# ML estimates

We ran ML-r2SCAN+U and HSE06 on rhombohedral MgNiCo3O8 (R-3m) and found that its total IR intensity is 8863 km/mol.
When trigonal Mg4S2IBrClF (P3m1) is calculated with ML-r²SCAN, the total IR intensity is 2726 km/mol.
When monoclinic NiCuF5 (C2/c) is calculated with ML-r2SCAN+U and HSE06, the total IR intensity is 1945 km/mol.
When ScAlTlZnAgF10 (P1) is calculated with ML-PBEsol+U, the total IR intensity is 4265 km/mol.
When orthorhombic SrBi3O7 (Pnma) is calculated with ML-PBEsol+U, the total IR intensity is 8194 km/mol.
We ran ML-r²SCAN on ZnZrTa2O8 (P2) and found that its total IR intensity is 16212 km/mol.
We ran ML-r²SCAN on CdBeS2 (I-42d) and found that its total IR intensity is 1932 km/mol.
When ScAl2In3As6 (P-4m2) is calculated with ML-r²SCAN, the total IR intensity is 3651 km/mol.
We ran ML-r²SCAN on monoclinic SrLuMgGaS5 (P21/c) and found that its total IR intensity is 3556 km/mol.
When orthorhombic YInO3 is calculated with ML-r2SCAN+U and HSE06, the total IR intensity is 3835 km/mol.
When cubic KSrMnRuO6 (F-43m) is calculated with ML-r2SCAN+U and HSE06, the total IR intensity is 19366 km/mol.
When tetragonal Ba2CdS2F2 (P-4m2) is calculated with ML-r2SCAN+rVV10 and r2SCAN, the total IR intensity is 2220 km/mol.
We ran ML-r2SCAN+rVV10 and r2SCAN on triclinic C2In5CdN3O5S (P-1) and found that its total IR intensity is 15481 km/mol.
When monoclinic Li2ZnSi2S6 (Cc) is calculated with ML-r²SCAN, the total IR intensity is 4624 km/mol.
When monoclinic Rb2HgI4 (P21/m) is calculated with ML-r2SCAN+rVV10 and r2SCAN, the total IR intensity is 298 km/mol.
We ran ML-r2SCAN+U and HSE06 on triclinic MgFe5O9 (P-1) and found that its total IR intensity is 14555 km/mol.
When monoclinic BGePO6 (Cc) is calculated with ML-r²SCAN, the total IR intensity is 8342 km/mol.
We ran ML-r²SCAN on triclinic C10H8MnN14 (P-1) and found that its total IR intensity is 14079 km/mol.
When monoclinic H2SeS3 (P21/c) is calculated with ML-r²SCAN, the total IR intensity is 1250 km/mol.
When triclinic K2AuAsO4 (P1) is calculated with ML-r2SCAN+rVV10 and r2SCAN, the total IR intensity is 2853 km/mol.
We ran ML-r²SCAN on MgZrO3 (R-3) and found that its total IR intensity is 4810 km/mol.
We ran ML-r²SCAN on RbAuO2 (Pmmm) and found that its total IR intensity is 1613 km/mol.
When orthorhombic SrMg2CrN4 (Pmn21) is calculated with ML-r²SCAN, the total IR intensity is 8896 km/mol.
We ran ML-r²SCAN on triclinic Ca5La3PS3O17 (P-1) and found that its total IR intensity is 21045 km/mol.